Estimated by a model fitted to DFT

[ML-HSE06] monoclinic HfO2 (P21/c), beryllium atom occupying a hafnium site next to a strontium atom occupying a hafnium site (remark: shallow levels aren't counted): location of ε(-1/-2) above the valence band edge = 1.36 eV
[surrogate HSE06] 4H-SiC, Ga_Si-Ge_C pair: binding energy (positive if they attract) (Ga_Si(0) + Ge_C(+1) → Ga_Si–Ge_C(+1)) = 0.86 eV